These calculated values have been blurred a little, so none is exact

| formula | symmetry | system | functional | remark | result |
|---|---|---|---|---|---|
| silicon | - | interstitial Fe beside an Al atom occupying a Si site | approximate HSE06 | - | binding energy with pair and constituents neutral 1.13 eV |
| alpha-quartz SiO2 | P3221 | nearest-neighbor pair of an O interstitial and C on the Si site | approximate HSE06 | the host may rearrange around C_Si–O_i(+2) | association energy for C_Si(+1) + O_i(+1) → C_Si–O_i(+2) 1.65 eV |
| α-Al2O3 | R-3c | Zr_Al-H_i pair | approximate HSE06 | - | binding energy of the neutral pair 3.91 eV |
| beta-Si3N4 | P63/m | C_N-Mg_Si pair | approximate HSE06 | C_N–Mg_Si can rearrange into a lower defect | energy lowering upon pairing, C_N(+1) + Mg_Si(0) → C_N–Mg_Si(+1) 1.25 eV |
| wurtzite BeO | - | single Be vacancy as a nearest neighbour of F at a site normally held by O | approximate HSE06 | - | charge-neutral pair binding energy 8.24 eV |
| CaF2 | Fm-3m | interstitial F next to interstitial H | approximate HSE06 | - | defect-pair binding energy for F_i(0) + H_i(+1) → F_i–H_i(+1) 0.03 eV |
| 4H-SiC | P63mc | Al on Si's site next to vanadium (V, which isn't a vacancy) on Si's site | approximate HSE06 hybrid DFT | - | complex binding energy for Al_Si′ + vanadium_Si^{•} -> (Al_Si–vanadium_Si)^{×} (positive if bound) 0.43 eV |
| monoclinic ZrO2 | P21/c | C substituting for O in the first coordination shell of Al substituting for Zr | approximate HSE06 | - | energy gain upon Al_Zr(-1) + C_O(+3) → Al_Zr–C_O(+2) 2.58 eV |
| Hf0.5Zr0.5O2 in hafnia's polar orthorhombic form, with Hf and Zr in alternate (001) planes | - | Si occupying one Hf site directly beside Sc substituting for Hf | approximate HSE06 | - | fixed-charge binding energy for Sc_Hf(-1) + Si_Hf(0) → Sc_Hf–Si_Hf(-1) -0.18 eV |
| hexagonal La2O3 | P-3m1 | N_O-V_O complex | approximate HSE06 | the host may rearrange around N_O–v_O(+8); N_O–v_O(+8) may not be converged; N_O(+6) may not be converged; a level of N_O–v_O may be missing | binding energy (positive if they attract) (N_O(+6) + v_O(+2) → N_O–v_O(+8)) -0.64 eV |
| sphalerite ZnTe | - | Cl_Te-H_i complex | approximate HSE06 | - | binding energy of the pair in charge state +2 -0.38 eV |
| wurtzite GaN | P63mc | Mg at a Ga site next to a vacant N site | approximate HSE06 | - | binding energy (Fermi level at the valence band's top) 1.49 eV |
| crystalline InGaZnO4, with Ga and Zn ordered in rows | - | N atom occupying an O site next to Sn on the In site | approximate HSE06 | N_O–Sn_In(+5) may not be converged; N_O(+5) may not be converged | binding energy (Fermi level at the valence band's top) -2.02 eV |
| orthorhombic Si2N2O | - | Al_Si-F_O complex | approximate HSE06 | - | Fermi-level-dependent binding energy at the valence band's top 0.88 eV |
| m-HfO2 | - | V_Hf-H_i complex | approximate HSE06 | the host may rearrange around v_Hf–H_i(-5); v_Hf–H_i(-5) may not be converged; v_Hf(-4) may not be converged | fixed-charge binding energy (q = -5) -0.48 eV |
| wurtzite ZnO | - | Mg_Zn-V_Zn pair | approximate HSE06 | - | binding energy (positive if they attract) (Mg_Zn(0) + v_Zn(+1) → Mg_Zn–v_Zn(+1)) 0.05 eV |